Predictions of a model fitted to DFT (not first-principles results):

At the ML-r²SCAN+rVV10 level, monoclinic CuAl(112̄)/hexagonal Hf(0001) (remark: this method failed a lab check) shows a W_sep of 3.61 J m-2.
According to ML-r²SCAN+rVV10, cubic HfN(100)/orthorhombic Ba₂PdF₆(100) (remark: this method failed a lab check) has a W_sep of 2.29 J m-2.
At the ML-r²SCAN+rVV10 level, trigonal IrGe₄(0001)/cubic SrCl₂(110) (remark: this method failed a lab check) shows a W_sep of 0.50 J m-2.
At the ML-r²SCAN+rVV10 level, tetragonal TiH₂(101)/rhombohedral LaAlO₃(112̄0) (remark: this method failed a lab check) shows a W_sep of 1.25 J m-2.
At the ML-r²SCAN+rVV10 level, hexagonal BN(0001)/cubic CsF(100) (remark: this method failed a lab check) shows a W_sep of 0.25 J m-2.
According to ML-r²SCAN+rVV10, Fm-3m TaC(100) on Fm-3m Pd(111) (remark: this method failed a lab check) has a W_sep of 3.27 J m-2.
According to ML-r²SCAN+rVV10, Pnma GeS(100) on Fd-3m Mg2GeO4(111) (remark: this method failed a lab check) has a W_sep of 1.34 J m-2.
At the ML-r²SCAN+rVV10 level, α2-Ti₃Al(202̄1)/L21 Co₂FeAl(111) (remark: this method failed a lab check) shows a W_sep of 5.02 J m-2.
At the ML-r²SCAN+rVV10 level, tetragonal NbPd₃(001)/tetragonal Sn(110) (remark: this method failed a lab check) shows a W_sep of 3.05 J m-2.
According to ML-r²SCAN+rVV10, hexagonal Zn(0001)/α-BiTaO₄(110) (remark: this method failed a lab check) has a W_sep of 0.58 J m-2.
At the ML-r²SCAN+rVV10 level, cubic VN(100)/Cu₃CrSe₄(100) [P4̄3m] (remark: this method failed a lab check) shows a W_sep of 1.02 J m-2.
According to ML-r²SCAN+rVV10, Fm-3m Cu(100) on Fm-3m Au(111) (remark: this method failed a lab check) has a W_sep of 2.88 J m-2.
At the ML-r²SCAN+rVV10 level, orthorhombic Ru₄Si₃(001)/tetragonal Ca₄Sb₂O(001) (remark: this method failed a lab check) shows a W_sep of 1.64 J m-2.
At the ML-r²SCAN+rVV10 level, Pm-3m MgAu(110) on Fm-3m Li3Sb(100) (remark: this method failed a lab check) shows a W_sep of 1.04 J m-2.
At the ML-r²SCAN+rVV10 level, fcc Pt(100)/cubic Ca₃BiN(110) (remark: this method failed a lab check) shows a W_sep of 2.29 J m-2.
At the ML-r²SCAN+rVV10 level, tetragonal ZrO₂(001)/hexagonal MoSe₂(0001) (remark: this method failed a lab check) shows a W_sep of 0.33 J m-2.
At the ML-r²SCAN+rVV10 level, hexagonal NbSe₂(0001)/trigonal MgO₂H₂(0001) (remark: this method failed a lab check) shows a W_sep of 0.32 J m-2.
At the ML-r²SCAN+rVV10 level, hexagonal CdSe(0001)A/cubic GaAs(111)A, lattice match 3 (remark: this method failed a lab check) shows a W_sep of 1.32 J m-2.
According to ML-r²SCAN+rVV10, tetragonal Co₂B(110)/cubic AlAs(100), lattice match 2 (remark: this method failed a lab check) has a W_sep of 3.08 J m-2.
At the ML-r²SCAN+rVV10 level, Cmcm SnSe(010) on I-4 BPO4(100) (remark: this method failed a lab check) shows a W_sep of 0.19 J m-2.
At the ML-r²SCAN+rVV10 level, cubic CaS(100)/hexagonal Ru(0001) (remark: this method failed a lab check) shows a W_sep of 1.56 J m-2.
At the ML-r²SCAN+rVV10 level, cubic FeRh(110)/tetragonal Sr₄As₂O(110) (remark: this method failed a lab check) shows a W_sep of 1.25 J m-2.
According to ML-r²SCAN+rVV10, β-W(110)/CsCl-type NdCd(110) (remark: this method failed a lab check) has a W_sep of 3.27 J m-2.
At the ML-r²SCAN+rVV10 level, cubic TiC(100)/cubic GeTe(100) (remark: this method failed a lab check) shows a W_sep of 0.97 J m-2.